ML-r2SCAN+rVV10 with HSE06 band edges predicts that monoclinic indium tantalate (110) with a tetragonal MnIr(112) overlayer (remark: this method failed a lab check) has a Schottky barrier Φn of 1.9 eV.